# Output of a DFT surrogate for real and hypothetical materials (not calculations)

We ran ML-DD-RSH-CAM on a Sb-for-Ge substitution in monoclinic Ge2O6Si (space group C2/c) (remark: further charges may be stable) and found that its E(+/0) - E_VBM is 5.46 eV.
When a Cr-for-Cu substitution in tetragonal AlBCu2Se4 (space group I-4) is calculated with ML-r2SCAN with HSE06 band edges (remark: further charges may be stable), the E(+/0) - E_VBM is 0.78 eV.